# Neural-network predictions for known or invented materials

compound, space group, case, functional, remark, result
Co, Fm-3m, dilute Ba solute, ML-r2SCAN, -, enthalpy of solution from the pure element 5.82 eV
non-crystalline Hf16.7Si16.7O66.7, -, -, ML-r2SCAN+rVV10, a learned potential made the glass, energy of formation from the elements -3.30 eV/atom
calcium molybdenum oxide (Ca3MoO3), P6_3/m, (10-10) slab, ML-r2SCAN+rVV10, -, surface energy γ 0.98 J/m2
Ru8Bi7, P-3m1, (01-12) surface, ML-r2SCAN+rVV10, -, work function φ 4.19 eV
"trigonal La2O3 (0001) covered by HfGe2 (010), lattice match 3", -, -, ML-r2SCAN+rVV10, this method failed a lab check, work of interfacial separation 1.47 J/m2
In0.3125Al0.6875As/Al0.8125Ga0.1875As0.625P0.375 on InAs(001), -, -, ML-HSE06+SOC, this method failed a lab check, E_c(second layer) - E_c(first layer) -0.22 eV
MnSnSiO6, P42nm, -, ML-HSE06, -, electronic dielectric constant 4.98
manganese aluminum oxide (MnAl2O5), Cmcm, (010) slab, ML-r2SCAN, -, E_vac − E_VBM 7.42 eV
silver bismuth selenide (AgBiSe2), Fdd2, -, ML-r2SCAN+rVV10, -, ΔE_f -0.29 eV/atom
As2PdSe6, C2/m, -, ML-r2SCAN+rVV10, -, ħω_p 2.31 eV
lithium sodium nickel oxide (LiNaNiO2), Cccm, at 300 K, ML-r2SCAN+U, -, phonon thermal conductivity of the isotopically pure crystal 14.5 W/m-K
Zr-Ti-V compound ZrTi2V9, C2/m, -, ML-r2SCAN, -, ħω_p 2.12 eV
Ta8SbS, P4mm, -, "ML-r2SCAN, from the Fermi surface", -, average unscreened plasma frequency 3.67 eV
GaSb0.625As0.375/GaSb heterojunction on a (001) GaSb substrate, -, -, ML-HSE06+SOC, this method failed a lab check, E_v(first layer) - E_v(second layer) -0.04 eV
silver indium titanium sulfide (AgInTiS4), Imma, at 300 K, ML-r2SCAN, -, phonon thermal conductivity of the isotopically pure crystal 1.38 W/m-K
Ba-Rh-Pd compound Ba8RhPd2, C2/m, -, ML-r2SCAN, -, bulk modulus B_0 11.7 GPa